Y2Cr3Zn (space group P63/mmc) by ML-r²SCAN -> reflectivity (633 nm) 53.4 %
Sr3Al2Au3 (space group Cmcm) by ML-r²SCAN -> reflectivity (633 nm) 57.9 %